Machine-learning estimates, not calculations

crystal & theory & remark & work of separation [J/m²] \\
\hline
TiN (100)/K₂PtCl₆ (100) & surrogate r2SCAN+rVV10 & this method failed a lab check: work of separation & 0.71 \\
P-6m2 TaN(10-11) on Fm-3m Pt(100) & surrogate r2SCAN+rVV10 & - & 5.66 \\
Pm-3m NdZn(100) on P63mc GaN(10-10) & surrogate r2SCAN+rVV10 & this method failed a lab check: work of separation & 2.45 \\
MnIr (112)/YScO₃ (110) & surrogate r2SCAN+rVV10 & this method failed a lab check: work of separation & 1.69 \\
Ba₂ZnN₂ (101)/BaTe₂ (112) & surrogate r2SCAN+rVV10 & - & 0.9 \\
Ir₂Si (010)/ZnGa₂S₄ (100) & surrogate r2SCAN+rVV10 & this method failed a lab check: work of separation & 1.37 \\
Ti₂N (111)/Pd (100) & surrogate r2SCAN+rVV10 & - & 5.02 \\
NbIr (101)/YPd₃ (111) & surrogate r2SCAN+rVV10 & - & 4.06 \\
hexagonal C (0001)/trigonal SiO₂ (10-10) & surrogate r2SCAN+rVV10 & this method failed a lab check: work of separation & 0.35 \\
NiSi (210) (MnP type)/Cu (111) interface & surrogate r2SCAN+rVV10 & this method has passed no lab check, and failed one on pairs that react & 3.12 \\
Cr (110)/PbZrO₃ (100) & surrogate r2SCAN+rVV10 & this method failed a lab check: work of separation & 1.02 \\
TbAs (100)/PbS (110) & surrogate r2SCAN+rVV10 & this method failed a lab check: work of separation & 0.76 \\